crystal	functional	remark	barrier height Φ<sub>Bn</sub> [eV]
MgPd on SiGe(110)	ML-r²SCAN with HSE06 band edges	this method failed a lab check	0.70
LaTe on SiGe(001)	ML-r²SCAN with HSE06 band edges	this method failed a lab check	0.63
YC<sub>2</sub> on CdSe(10-10)	ML-r²SCAN with HSE06 band edges	this method failed a lab check	-0.34
NbRh<sub>3</sub> on O-terminated diamond(111)	ML-r²SCAN with HSE06 band edges	this method failed a lab check	3.80
TiPt3 on ZnO(000-1)	ML-r²SCAN with HSE06 band edges	this method failed a lab check	0.60
Ag<sub>3</sub>Sb on c-BN(110)	ML-r²SCAN with HSE06 band edges	this method failed a lab check	2.23
Pd<sub>3</sub>Pb on Si(110), with segregated W	ML-r²SCAN with HSE06 band edges	this method failed a lab check	0.60
TiN on Ga<sub>2</sub>AsSb(001)	ML-r²SCAN with HSE06 band edges	this method failed a lab check	0.20
TaIr on N-terminated diamond(110)	ML-r²SCAN with HSE06 band edges	this method failed a lab check	2.59
NiAs2 on Ge(111)	ML-r²SCAN with HSE06 band edges	this method failed a lab check	0.64
VNi2Ga on Ge(111)	ML-r²SCAN with HSE06 band edges	this method failed a lab check	0.51
Co<sub>2</sub>Si on Si(111), with segregated Ba	ML-r²SCAN with HSE06 band edges	this method failed a lab check	0.32
Er<sub>3</sub>Si<sub>5</sub> on GaN(10-10)	ML-r²SCAN with HSE06 band edges	this method failed a lab check; 4f levels left out	0.66
Pd5In3 on β-Ga2O3(-201)	ML-r²SCAN with HSE06 band edges	this method failed a lab check	0.85
ZrSi2 on c-BN(110)	ML-r²SCAN with HSE06 band edges	this method failed a lab check	2.67
PdTe2 on InP(001)	ML-r²SCAN with HSE06 band edges	this method failed a lab check	0.48
LaIr5 on GaP(001)	ML-r²SCAN with HSE06 band edges	this method failed a lab check	1.11
IrSn<sub>2</sub> on c-BN(110)	ML-r²SCAN with HSE06 band edges	this method failed a lab check	2.43
ScNi2Ga on Ga2AsSb(001)	ML-r²SCAN with HSE06 band edges	this method failed a lab check	-0.14
AuIn<sub>2</sub> on Ga<sub>2</sub>AsSb(110)	ML-r²SCAN with HSE06 band edges	this method failed a lab check	0.25
Ca<sub>5</sub>Sb<sub>3</sub> on 6H-SiC(000-1)	ML-r²SCAN with HSE06 band edges	this method failed a lab check	2.15
PtSn on O-terminated diamond(001)	ML-r²SCAN with HSE06 band edges	this method failed a lab check	3.05
RuO<sub>2</sub> on SiGe(001)	ML-r²SCAN with HSE06 band edges	this method failed a lab check	0.70
NbRh on ZnO(0001)	ML-r²SCAN with HSE06 band edges	this method failed a lab check	-0.55